# Surrogate-model predictions for possibly hypothetical materials (not first-principles results)

With ML-r²SCAN+rVV10, we obtain for the Cmcm ZrSi2(001)/P63/mmc Sr(10-10) interface (remark: this method failed a lab check) an ideal work of separation of 1.68 J/m².
Calculations on the Fm-3m KCl(100)/P-4m2 CdZnTe2(001) [zincblende (100)] interface with ML-r²SCAN+rVV10 (remark: this method failed a lab check) yield an ideal work of separation of 0.32 J/m².
With ML-r²SCAN+rVV10, we obtain for I4/m Ti5Te4(110) on P21/m ZrSe3(001) (remark: this method failed a lab check) an ideal work of separation of 0.57 J/m².
With ML-r²SCAN+rVV10, we obtain for the I4/mmm MoSi2(001)/F-43m InP(100) interface, coincidence cell 2 (remark: this method failed a lab check) an ideal work of separation of 2.01 J/m².
Calculations on the Pmmn TaNi3(010)/Fd-3m Si(111) interface with ML-r²SCAN+rVV10 (remark: this method failed a lab check) yield an ideal work of separation of 4.23 J/m².
Calculations on the F-43m SiC(111)B/R3m MoS2(0001) interface with ML-r²SCAN+rVV10 (remark: this method failed a lab check) yield an ideal work of separation of 0.70 J/m².
Calculations on I4/mmm Na2HgO2(001) on P63/mmc Cd(0001) with ML-r²SCAN+rVV10 (remark: this method failed a lab check) yield an ideal work of separation of 0.58 J/m².
Calculations on the I4/mcm W2B(001)/P213 RuSi(110) interface with ML-r²SCAN+rVV10 (remark: this method failed a lab check) yield an ideal work of separation of 5.27 J/m².
Calculations on Fm-3m Ag(110) on I4/mmm Pr2O2Te(101), fit 2 with ML-r²SCAN+rVV10 (remark: this method failed a lab check) yield an ideal work of separation of 0.92 J/m².
With ML-r²SCAN+rVV10, we obtain for the Pa-3 ZnSe2(100)/F-43m InSb(110) interface (remark: this method failed a lab check) an ideal work of separation of 0.53 J/m².
Calculations on Fm-3m Pt(100) on P63/mmc AuSn(10-10) with ML-r²SCAN+rVV10 (remark: this method failed a lab check) yield an ideal work of separation of 3.19 J/m².
Calculations on the P-6m2 MoP(10-11)/P63/m Si3N4(0001) interface with ML-r²SCAN+rVV10 (remark: this method failed a lab check) yield an ideal work of separation of 2.86 J/m².
Calculations on the Fm-3m Ag(100)/P-421m AgYTe2(100) interface, coincidence cell 2 with ML-r²SCAN+rVV10 (remark: this method failed a lab check) yield an ideal work of separation of 0.91 J/m².
With ML-r²SCAN+rVV10, we obtain for Fm-3m TaC(100) on Fd-3m ZnAl2S4(100) (remark: this method failed a lab check) an ideal work of separation of 0.91 J/m².
Calculations on Ccce AuSn4(010) on R-3 CaMgC2O6(10-14) with ML-r²SCAN+rVV10 (remark: this method failed a lab check) yield an ideal work of separation of 0.31 J/m².
With ML-r²SCAN+rVV10, we obtain for P-1 Nb2Se9(001) on Pm-3m BaSnO3(100), fit 2 (remark: this method failed a lab check) an ideal work of separation of 0.65 J/m².